Machine-learning estimates, not calculations

cubic ThSe(100)/rhombohedral Sr₂NI(0001) interface by estimated r²SCAN+rVV10 (remark: this method failed a lab check: work of separation) → work of separation 0.31 J/m²
orthorhombic Ca₂Si(001)/rhombohedral CaMgC₂O₆(10-14) interface by estimated r²SCAN+rVV10 → work of separation 0.89 J/m²
hexagonal MoP(0001)/rhombohedral BaGeF₆(01-12) interface by estimated r²SCAN+rVV10 (remark: this method failed a lab check: work of separation) → work of separation 1.03 J/m²
Im-3m Li(110) on P-6m2 TaN(10-11) by estimated r²SCAN+rVV10 → work of separation 2.09 J/m²
tetragonal TaAs(001)/cubic SiC₂N₄(100) interface by estimated r²SCAN+rVV10 (remark: this method failed a lab check: work of separation) → work of separation 2.63 J/m²
interface between Be(0001) and LaScO₃(010) (orthorhombic perovskite structure) by estimated r²SCAN+rVV10 (remark: this method failed a lab check: a work of adhesion's change between two substrates) → work of separation 0.94 J/m²
Fm-3m PtIn2(111) on P21/m ZrTe3(10-1) by estimated r²SCAN+rVV10 → work of separation 0.91 J/m²
rhombohedral B₁₃C₂(0001)/orthorhombic BiTaO₄(100) interface by estimated r²SCAN+rVV10 (remark: this method failed a lab check: work of separation) → work of separation 2.76 J/m²
tetragonal TbVO₄(100)/monoclinic NdPO₄(001) interface by estimated r²SCAN+rVV10 → work of separation 1.32 J/m²
cubic Li(100)/orthorhombic FeP₂(101) interface by estimated r²SCAN+rVV10 (remark: this method failed a lab check: work of separation) → work of separation 2.34 J/m²
orthorhombic TiB(001)/hexagonal AlB₂(10-12) interface by estimated r²SCAN+rVV10 → work of separation 5.41 J/m²
tetragonal CuAl₂(110)/cubic NbFeSb(110) interface by estimated r²SCAN+rVV10 (remark: this method failed a lab check: work of separation) → work of separation 2.67 J/m²
rhombohedral PtCoO₂(01-12)/hexagonal Ti₃SiC₂(0001) interface by estimated r²SCAN+rVV10 → work of separation 4.91 J/m²
hexagonal Zr(0001)/tetragonal CuPN₂(100) interface by estimated r²SCAN+rVV10 (remark: this method failed a lab check: work of separation) → work of separation 4.28 J/m²
interface between Mg(0001) and HfO₂(001) (baddeleyite structure) by estimated r²SCAN+rVV10 (remark: this method failed a lab check: a work of adhesion's change between two substrates) → work of separation 1.12 J/m²
hexagonal NbB₂(10-11)/trigonal La₂O₃(01-11) interface by estimated r²SCAN+rVV10 (remark: this method failed a lab check: work of separation) → work of separation 1.25 J/m²